According to ML-r²SCAN with HSE06's shift, Hf–La–Ba–O glass (21.4 at.% Hf, 12.3 at.% La, 2.5 at.% Ba and 63.8 at.% O) (remark: a learned potential made the glass; this method failed a lab check) has a predicted Tauc gap of 5.44 eV.

At the ML-r²SCAN+rVV10 level, SiN:H glass (28 at.% Si, 45 at.% N and 27 at.% H, ρ = 2.031 g/cm³) (remark: a learned potential made the glass) shows an elastic modulus (E) of 94 GPa.

According to ML-r2SCAN, a neutral nitrogen vacancy defect in Ti₃GeN₂ (space group P6₃/mmc, no. 194) (N-rich) has an energy of formation of 3.39 eV.

According to an ML model of a dielectric-dependent hybrid + spin-orbit coupling, the PbSnO₃/SrZrₓHf₁₋ₓO₃ (x = 0.75) interface, pseudomorphic on AgNbO₃(001) (remark: this method failed a lab check) has a conduction-band edge of the second layer above that of the first layer of 1.89 eV.

According to ML-r²SCAN with HSE06 band edges, vanadium incorporated on the silicon sublattice in orthorhombic ruthenium sesquisilicide (remark: further charges may be stable) has a (0/-1) charge transition level above the VBM of 0.61 eV.

According to ML-r2SCAN, CsMg₂RhTa₃O₁₁(OH) (space group P-1, no. 2) has a formation energy per atom of -2.62 eV per atom.

According to ML-r2SCAN, CaAsSe glass (atomic ratio Ca:As:Se = 9:57:34) (remark: a learned potential made the glass) has a dielectric constant κ (static) of 13.8.

At the ML-r²SCAN, from the Fermi surface level, Zr2TiGa2Cu2SiPt (space group P3m1) shows a direction-averaged plasma frequency of 1.69 eV.

According to ML-r²SCAN+rVV10, Li₂CaTiF₈ (lithium calcium titanium fluoride) (space group P2₁/c, no. 14) has a predicted band-gap energy of 4.92 eV.

At the ML-HSE06 level, Y₄CSe₂S (space group P2/m, no. 10) shows a predicted band-gap energy of 0.00 eV.

According to ML-r²SCAN+rVV10, Ge(100)/SnO₂(100) (remark: this method failed a lab check) has an interface separation energy of 1.40 J m⁻².

At the ML-r2SCAN level, La₄YBiW₂O₁₅ (space group Pm, no. 6) shows a formation energy per atom of -3.12 eV per atom.

At the ML-r2SCAN level, the (100) surface of Nb₄CoSb (niobium cobalt antimonide) (space group P4/mcc, no. 124) shows a F adsorption energy (r2SCAN) of -2.30 eV.

According to ML-r²SCAN+rVV10, KCa₂MgSbO₅ (space group Cm, no. 8) (at 300 K) has a lattice thermal conductivity without isotope scattering of 4.0 W/(m K).

According to ML-r²SCAN+rVV10 with HSE06 band edges, F-43m GaP(111)B on Fm-3m Mg2Ge(111) has a valence-band edge of the film above that of the substrate of -0.50 eV.

At the ML-r²SCAN on a learned potential's paths level, scandium vacancy (Vac_{Sc}) diffusion in Y₄ScMg₃ intermetallic (space group P4/mmm, no. 123) (path: the easiest) shows a migration barrier E_m of 0.86 eV.

At the ML-r2SCAN level, a CrLu/amorphous ZrO₂ stack (remark: a learned potential made the glass) shows a W_sep (unrelaxed) of 4.28 J m⁻².

According to ML-HSE06, NaMg2AlS4 (space group I-42m) has a predicted band-gap energy of 4.50 eV.

At the ML-r2SCAN level, Ba–Ta–O glass (19.1 at.% Ba, 17.6 at.% Ta and 63.2 at.% O) (remark: a learned potential made the glass) shows a dielectric constant κ (static) of 13.8.

According to ML-r2SCAN, a crystalline RuW/amorphous ZrO₂ stack, interfacial oxygen 2 nm⁻² (remark: a learned potential made the glass; this method failed a lab check) has an effective metal work function of 4.29 eV.

According to ML-HSE06, LuMgBi2BPdPt3 (space group P21/m) has a predicted band-gap energy of 0.00 eV.

At the ML-HSE06 level, nitrogen incorporated on the carbon sublattice in silicon carbide (SiC) (space group F-43m, no. 216) (remark: further charges may be stable) shows a (+1/0) charge transition level above the VBM of 2.20 eV.

According to ML-r²SCAN with HSE06's shift, Ta–Bi–O glass (16.9 at.% Ta, 16.3 at.% Bi and 66.8 at.% O) (remark: a learned potential made the glass; this method failed a lab check) has a predicted Tauc gap of 3.98 eV.

At the ML-r2SCAN level, Y6V4Ni2BiSb2 (space group P1) shows a shear elastic modulus of 41.0 GPa.